- Ti17.2In11.7Ga7.7O63.4 glass: ML-r²SCAN+rVV10 (remark: a learned potential made the glass) formation energy -2.63 eV/atom
- Zn2Si11Ni4Ir2Os [R-3m, rhombohedral]: ML-r2SCAN formation energy -0.37 eV per atom
- Li2GaCa5 [Cmcm, orthorhombic]: ML-r2SCAN phonon-limited resistivity at 300 K 32.6 μΩ cm
- C28H18Eu2N4O16S2 [P-1]: ML-r²SCAN+rVV10 formation energy -0.57 eV per atom
- fcc rhodium metal, single sulfur impurity atom: ML-r2SCAN heat of solution from its element 1.07 eV
- TaNi3–ZnO (0001) interface: ML-r²SCAN with HSE06 band edges (remark: this method failed a lab check) electron barrier -0.69 eV
- Pnnm In4Se3(010) on I222 Ag2BaSnS4(001): ML-r²SCAN+rVV10 with HSE06 band edges valence offset (film less substrate) 0.33 eV
- Ca7(CN2)3F8 [P21/m]: ML-r2SCAN hole mass 4.9 m_e